Estimates from a network trained on simulations for possibly hypothetical materials (not first-principles results)

cubic MgTe2(100)/cubic CaO(100) interface by ML-r2SCAN+rVV10 (remark: this method failed a lab check) → work per unit area to separate the interface into two free surfaces 0.33 J/m2
cubic LaCd(110)/monoclinic Nb2O5(100) interface by ML-r2SCAN+rVV10 (remark: this method failed a lab check) → work per unit area to separate the interface into two free surfaces 2.14 J/m2
orthorhombic LaCrO3(110)/cubic BaNbO3(110) interface by ML-r2SCAN+rVV10 (remark: this method failed a lab check) → work per unit area to separate the interface into two free surfaces 2.84 J/m2
cuprite Cu2O(110)/cubic PbTe(110) interface, coincidence cell 2 by ML-r2SCAN+rVV10 (remark: this method failed a lab check) → work per unit area to separate the interface into two free surfaces 1.21 J/m2
P63/mmc NiSb(10-11) on P4/mbm Ta3B2(110) by ML-r2SCAN+rVV10 (remark: this method failed a lab check) → work per unit area to separate the interface into two free surfaces 4.08 J/m2
I4/mmm In(101) on Cmc21 SrBi2Ta2O9(110) by ML-r2SCAN+rVV10 (remark: this method failed a lab check) → work per unit area to separate the interface into two free surfaces 0.65 J/m2
orthorhombic SrRuO3(010)/cubic Si(100) interface by ML-r2SCAN+rVV10 (remark: this method failed a lab check) → work per unit area to separate the interface into two free surfaces 3.71 J/m2
cubic ZnSe(110)/rhombohedral Ti8C5(01-12) interface by ML-r2SCAN+rVV10 (remark: this method failed a lab check) → work per unit area to separate the interface into two free surfaces 1.59 J/m2